# A fitted model's guesses for real and hypothetical materials

compound, symmetry, functional, remark, result
Hf7OsO16, P1, "ML-r²SCAN, without spin-orbit coupling, over all directions", -, m_e* 14.2 m_0
Cs2K2Na4MgZnP4, R3, ML-r²SCAN+rVV10, -, average linear thermal expansivity at T = 300 K 26.4 10⁻⁶/K
Nb6Si5, Ibam, ML-DFT (r2SCAN), -, modulus of elasticity in shear 116 GPa
SrGaTaO5, C2/c, ML-hybrid DFT (HSE06), -, ion-clamped dielectric constant 3.66
"cubic Xe(111) on top of rhombohedral Al2O3(0001), lattice match 2", -, ML-r²SCAN+rVV10 with HSE06 band edges, -, barrier height for holes going from the film to the substrate -0.89 eV
glassy Ge28As26S26Si18Se2, -, ML-hybrid DFT (HSE06), a learned potential made the glass, estimated electronic band gap ignoring tail states 1.86 eV
BaRuAs2(111) surface, Cmcm, ML-DFT-PBEsol, -, work function 3.60 eV
TiGe2 on c-BN(001), -, ML-DFT (r2SCAN), -, interface energy per unit area 2.89 J/m2
glassy H37N16Si47 (2.319 g/cc), -, ML-r²SCAN+rVV10, a learned potential made the glass, formation energy -0.14 eV atom⁻¹
KNdMnWO6, P3, ML-r²SCAN+U, -, bulk modulus B 113 GPa
"cubic SrTiO3(110) with a face-centered cubic Al(111) overlayer, lattice match 4", -, ML-r²SCAN+rVV10, this method failed a lab check, ideal work of separation 1.28 J/m2
La2Ir2O7, P2_1, ML-DFT-PBEsol, -, ΔE_f -2.04 eV atom⁻¹